Neural-network predictions for materials that may not exist (not calculations).

We ran ML-r2SCAN+rVV10 shifted to the HSE06 gap on CsRb2LaCl6 [#146] and found that its estimated onset above band gap is 0.070 eV.
When Sr3TeS2 [#71] is calculated with ML-r2SCAN+rVV10, the cohesive energy with spin-orbit coupling is 4.65 eV/atom.
When Ca2HfFe4Ge4 [#71] is calculated with ML-r2SCAN, the hydrostatic bulk modulus is 90 GPa.
We ran ML-r2SCAN+rVV10 shifted to the HSE06 gap on C12H6F2O4Ti [#31] and found that its refractive index at 589 nm is 1.93.
When Mo2Se [Pnnm] is calculated with ML-r2SCAN, the interband ε2 (3 eV) is 21.8.
We ran ML-r2SCAN on Mg4MnFe2Ir2 [I4/mmm] and found that its permittivity at 633 nm (ε2) is 21.5.
We ran ML-r2SCAN+rVV10 on Na2Ga2As3 [#14] (at 300 K) and found that its lattice thermal diffusivity is 0.72 mm²/s.
We ran ML-r2SCAN+rVV10 and r2SCAN on HfOTe [P4/nmm] and found that its total infrared intensity is 2525 km/mol.
When the neutral point defect V_{N} in LaSc3N4 [#166] is calculated with ML-r2SCAN, the change of the net moment by a vacancy is 0.004 μB.
We ran ML-r2SCAN+rVV10 shifted to the HSE06 gap on ordered SnSe0.5S0.5 [#11] and found that its efficiency of an ideal solar cell 0.5 μm thick by direct absorption is 18.7 %.
We ran ML-r2SCAN on HfVFe19Si2C4 [#160] and found that its states at the Fermi level is 0.608 per eV per atom.
When CsKNi(CN)4 [#15] is calculated with ML-r2SCAN, the mean phonon frequency is 472 cm-1.
We ran ML-r2SCAN+rVV10 on the TiN(001)/TiAl-terminated Ti3AlN(001) interface and found that its spacing is 2.14 Å.
We ran ML-r2SCAN on TeRu2Mo2 [#63] and found that its hydrostatic bulk modulus is 104 GPa.
When a monoclinic VS4(11-1)/chalcopyrite AgGaTe2(101) stack is calculated with ML-r2SCAN+rVV10, the interface dipole is -0.20 eV.
When the (010) surface plane of Ca4MgSe5 [#71] (from the bulk band edges) is calculated with ML-HSE06, the electron affinity is 2.26 eV.
We ran ML-r2SCAN on Nb4V2Ge9Rh9 [#164] and found that its longitudinal sound speed is 5.78 km/s.
When ZnMnTeS [R3m] is calculated with ML-r2SCAN, the highest longitudinal phonon frequency at gamma is 322 cm-1.
We ran ML-r2SCAN+rVV10 on RbSn4B4O7F7 [#36] and found that its Debye temperature of the mean phonon frequency is 831 K.
We ran ML-r2SCAN+U on ZnAlO3 [#140] and found that its vibrational free energy (200 K) is 64.8 meV/atom.
We ran ML-r2SCAN on Mn5Ru6As [#71] and found that its cohesive energy is 4.94 eV/atom.
We ran ML-r2SCAN on Li3TbMn4Ge3 [#62] (remark: 4f moments left out) and found that its magnetisation is 0.000 T.
When C4H8CaF2O8S [#2] is calculated with ML-r2SCAN+rVV10, the distance to the next conduction band is 0.05 eV.
We ran ML-r2SCAN on Nd3Ni2In7 [#65] and found that its width of hyperbolic range is 0.000 eV.